Crystal	Method	Remark	Work per unit area to separate the interface without relaxation [J/m²]
Y3Si on amorphous SiO2	ML-r²SCAN	a learned potential made the glass	3.20
Ir3Pd on amorphous HfO2	ML-r²SCAN	a learned potential made the glass	1.57
Ru3Cd deposited on a-Al2O3	ML-r²SCAN	a learned potential made the glass	0.85
Ti3Sb on amorphous HfO2	ML-r²SCAN	a learned potential made the glass	2.29